## PtTe/monolayer ZrS$_{2}$ contact
ML-r2SCAN+rVV10 results
work per unit area to rigidly separate the interface: 0.29 J/m^2

## Bi(0001)/monolayer GaTe contact
ML-r2SCAN+rVV10 results
work per unit area to rigidly separate the interface: 0.23 J/m^2

## PdTe$_{2}$/monolayer GaS contact
ML-r2SCAN+rVV10 results
work per unit area to rigidly separate the interface: 0.22 J/m^2

## monolayer InSe on Bi(0001)
ML-r2SCAN+rVV10 results
work per unit area to rigidly separate the interface: 0.25 J/m^2

## ZrTe$_{2}$/monolayer HfSe$_{2}$ contact
ML-r2SCAN+rVV10 results
work per unit area to rigidly separate the interface: 0.24 J/m^2

## monolayer h-BN on VS2
ML-r2SCAN+rVV10 results
work per unit area to rigidly separate the interface: 0.30 J/m^2

## monolayer h-BN on Pt(100)
ML-r2SCAN+rVV10 results
work per unit area to rigidly separate the interface: 0.52 J/m^2

## graphite/monolayer phosphorene contact
ML-r2SCAN+rVV10 results
work per unit area to rigidly separate the interface: 0.34 J/m^2